According to ML-r²SCAN+rVV10, non-crystalline germanium-silicon-tellurium (9 at.% Ge, 57 at.% Si and 34 at.% Te) (remark: a learned potential made the glass) has a mass density of 3.98 g/cm³. At the ML-r²SCAN+rVV10 level, non-crystalline Y23.5Si8.6Te5.2O62.8 (remark: a learned potential made the glass) shows a mass density of 4.78 g/cm³. At the ML-r²SCAN+rVV10 level, non-crystalline Si27.3B5.2La2.1O65.5 (remark: a learned potential made the glass) shows a mass density of 2.43 g/cm³. At the ML-r²SCAN+rVV10 level, amorphous Ge75Te25 oxide (remark: a learned potential made the glass) shows a mass density of 4.34 g/cm³. According to ML-r²SCAN+rVV10, amorphous Sb42Ge7S51 (remark: a learned potential made the glass) has a mass density of 4.26 g/cm³. At the ML-r2SCAN level, amorphous iron-lanthanum-germanium (62 at.% Fe, 8 at.% La and 30 at.% Ge) (remark: a learned potential made the glass) shows a mass density of 7.35 g/cm³. At the ML-r²SCAN+rVV10 level, non-crystalline La26.8In7.2W3.8O62.3 (remark: a learned potential made the glass) shows a mass density of 6.47 g/cm³. According to ML-r²SCAN+rVV10, non-crystalline Hf22.8Zn15.8O61.4 (remark: a learned potential made the glass) has a mass density of 8.29 g/cm³.